Estimated by a model fitted to DFT

When a S–Fe defect pair (S<sub>N</sub>–Fe<sub>i</sub>) in wurtzite aluminum nitride in P6<sub>3</sub>mc is calculated with estimated HSE06 (remark: shallow levels aren't counted), the triple donor level (+3/+2) above E<sub>v</sub> is 0.62 eV.
We ran ML-predicted HSE06 on B on In's site next to Si on P's site in zinc-blende InP in F-43m (remark: shallow levels aren't counted) and found that its transition level (+2/-1) above E<sub>v</sub> is 0.05 eV.
We ran estimated HSE06 on Be on In's site next to Ca on In's site in bixbyite In2O3 in Ia-3 (remark: shallow levels aren't counted) and found that its acceptor level (0/-1) above E<sub>v</sub> is 1.51 eV.
We ran surrogate HSE06 on a Ge–Fe defect pair (Ge<sub>Si</sub>–Fe<sub>i</sub>) in α-quartz silica (remark: shallow levels aren't counted) and found that its acceptor level (0/-1) above E<sub>v</sub> is 7.01 eV.
When an As–O defect pair (As<sub>O</sub>–O<sub>i</sub>) in alpha-alumina in R-3c is calculated with ML-predicted HSE06 (remark: shallow levels aren't counted), the transition level (+4/+3) above E<sub>v</sub> is 0.53 eV.
We ran ML-HSE06 on an As–Lu defect pair (As<sub>Ga</sub>–Lu<sub>Ga</sub>) in ZB gallium arsenide (remark: shallow levels aren't counted) and found that its donor level (+1/0) above E<sub>v</sub> is 0.77 eV.
When a Ga–Ni defect pair (Ga<sub>B</sub>–Ni<sub>B</sub>) in h-boron nitride is calculated with ML-HSE06 (remark: shallow levels aren't counted), the triple acceptor level (-2/-3) above E<sub>v</sub> is 5.42 eV.
We ran ML-HSE06 on a B–Sr defect pair (B<sub>Si</sub>–Sr<sub>Si</sub>) in 3C-silicon carbide (remark: shallow levels aren't counted) and found that its triple acceptor level (-2/-3) above E<sub>v</sub> is 2.23 eV.
We ran estimated HSE06 on a S–H defect pair (S<sub>O</sub>–H<sub>i</sub>) in α-quartz germanium dioxide (remark: shallow levels aren't counted) and found that its transition level (+3/+1) above E<sub>v</sub> is 0.77 eV.
We ran ML-estimated HSE06 on a Nb–vacancy defect pair (Nb<sub>Si</sub>–Vac<sub>N</sub>) in beta-silicon nitride in P6<sub>3</sub>/m (remark: shallow levels aren't counted) and found that its acceptor level (0/-1) above E<sub>v</sub> is 3.39 eV.
We ran ML-HSE06 on a Ge–C defect pair (Ge<sub>Ga</sub>–C<sub>i</sub>) in alpha-gallium nitride (remark: shallow levels aren't counted) and found that its double donor level (+2/+1) above E<sub>v</sub> is 1.22 eV.
We ran ML-predicted HSE06 on As at a substitutional site adjacent to vanadium in an interstitial position in silicon-I (remark: shallow levels aren't counted) and found that its donor level (+1/0) above E<sub>v</sub> is 0.82 eV.